Predictions of a model fitted to DFT.

Calculations on Pb(111) in contact with diamond-structured C(001) with ML-r²SCAN+rVV10 (remark: this method failed a lab check) yield an interfacial work of separation of 1.7 J/m². With ML-r²SCAN with HSE06 band edges, we obtain for ScSi on In2AsP(110) (remark: this method failed a lab check) a Φ_Bn of -0.2 eV. With ML-r²SCAN, we obtain for YLu on amorphous Al2O3 (remark: a learned potential made the glass) an unrelaxed work of separation of 4.3 J/m². Calculations on monoclinic SbAs3Te6 (No. 11) with ML-r²SCAN+rVV10 yield an effective mass of holes of 0.6 m₀.